Estimated by a model fitted to DFT

Crystal & Theory & Remark & Work of separation [J/m2] \\
\hline
tetragonal MnGa(001)/CrB-type NiB(010) & estimated r²SCAN+rVV10 & - & 3.5 \\
Nb(110) on Ga2O3(0001) (corundum structure) & estimated r²SCAN+rVV10 & this method failed a lab check: a work of adhesion's change between two substrates & 1.94 \\
cubic perovskite KMgH3(110)/cubic NaBr(100) & estimated r²SCAN+rVV10 & - & 0.41 \\
P63/mmc BaAgSb(0001) on Cmce LaOS(111) & estimated r²SCAN+rVV10 & - & 0.93 \\
cubic NiMnSb(100)/orthorhombic IrSi(101) & estimated r²SCAN+rVV10 & - & 3.09 \\
tetragonal Pt2Si(100)/L12 ScRh3(100) & estimated r²SCAN+rVV10 & - & 3.78 \\
hexagonal TiB2(10-11)/bct In(001) & estimated r²SCAN+rVV10 & - & 1.78 \\
Fm-3m HgF2(110) on Fm-3m K2PtCl6(110) & estimated r²SCAN+rVV10 & - & 0.23 \\
V(110)/WO3(010) & estimated r²SCAN+rVV10 & this method failed a lab check: a work of adhesion's change between two substrates & 2.99 \\
NaCl-type TbTe(100)/FeB-type TiB(001) & estimated r²SCAN+rVV10 & - & 1.95 \\
cubic TiC(100)/trigonal BaMg2P2(0001) & estimated r²SCAN+rVV10 & this method failed a lab check: work of separation & 1.28 \\
cubic NbO(110)/cubic Ba3SnO(100) & estimated r²SCAN+rVV10 & - & 1.33 \\